Surrogate-model predictions

Calculations on the Ta_Hf–Mn_Hf center in monoclinic HfO₂ in P2₁/c with surrogate HSE06 yield a binding energy of the complex (positive if bound) for Mn_Hf (q = -3) + Ta_Hf (q = 0) ⇌ (Mn_Hf-Ta_Hf) (q = -3) of 0.29 eV. With estimated HSE06, we obtain for the Niᵢ–Cuᵢ center in 4H-SiC a binding energy of the complex (positive if bound) for Cuᵢ (q = -1) + Niᵢ (q = 0) ⇌ (Cuᵢ-Niᵢ) (q = -1) of 0.73 eV. With ML-estimated HSE06, we obtain for the Be_Ga–B_Ga center in beta-Ga₂O₃ in C2/m a binding energy of the complex (positive if bound) for B_Ga (q = +1) + Be_Ga (q = 0) ⇌ (B_Ga-Be_Ga) (q = +1) of 0.38 eV. Calculations on Sc on Ga's site next to interstitial Co in wurtzite GaN in P63mc with surrogate HSE06 yield a binding energy of the complex (positive if bound) for Fermi level in the middle of the gap of 0.27 eV. Calculations on F on P's site next to Mn on In's site in zinc-blende InP in F-43m with ML-HSE06 yield a binding energy of the complex (positive if bound) for F_P (q = +2) + Mn_In (q = -1) ⇌ (F_P-Mn_In) (q = +1) of 1.15 eV. With estimated HSE06, we obtain for Ag on Si's site next to Sn on Si's site in diamond cubic Si in Fd-3m a binding energy of the complex (positive if bound) for Fermi level at the conduction band minimum of 0.29 eV. Calculations on the Sc_Zr–Ba_Zr center in baddeleyite (ZrO₂) with ML-estimated HSE06 yield a binding energy of the complex (positive if bound) for Fermi level at the host's own trapped hole's level of 0.18 eV. With surrogate HSE06, we obtain for Be on Ti's site next to interstitial H in tetragonal SrTiO3 in I4/mcm a binding energy of the complex (positive if bound) for Be_Ti (q = -2) + Hᵢ (q = +1) ⇌ (Be_Ti-Hᵢ) (q = -1) of 0.5 eV. Calculations on the Sn_Zn–F_O center in InGaZnO₄ (indium gallium zinc oxide) in P2/m (ordered alloy structure) with ML-predicted HSE06 yield a binding energy of the complex (positive if bound) for F_O (q = +1) + Sn_Zn (q = +1) + e⁻ ⇌ (F_O-Sn_Zn) (q = +1) of 0.03 eV. Calculations on the Cuᵢ–Sc_Si center in quartz (SiO₂) in P3₂21 with ML-predicted HSE06 yield a binding energy of the complex (positive if bound) for Sc_Si (q = -1) + Cuᵢ (q = -1) ⇌ (Sc_Si-Cuᵢ) (q = -2) of -0.11 eV. With estimated HSE06, we obtain for the P_Ge–Be_Ge center in diamond-cubic Ge a binding energy of the complex (positive if bound) for Fermi level in the middle of the gap of 0.74 eV. With ML-predicted HSE06, we obtain for Al on B's site next to Zn on B's site in zinc-blende BN a binding energy of the complex (positive if bound) for Fermi level in the middle of the gap of -0.29 eV. With ML-estimated HSE06, we obtain for the Nᵢ–P_Ge center in zincblende SiGe (ordered alloy structure) a binding energy of the complex (positive if bound) for neutral defects of 1.45 eV. Calculations on Sc on Zn's site next to Y on Zn's site in wurtzite ZnO in P63mc with estimated HSE06 yield a binding energy of the complex (positive if bound) for Fermi level at the valence band maximum of -0.4 eV. With ML-HSE06, we obtain for the In_Si–C_Si center in hafnon (HfSiO₄) a binding energy of the complex (positive if bound) for Fermi level at the conduction band minimum of -0.03 eV. Calculations on Na on Hf's site next to interstitial C in HfZrO4 in Pc (an ordered alloy) with surrogate HSE06 yield a binding energy of the complex (positive if bound) for Fermi level at the conduction band minimum of -0.45 eV.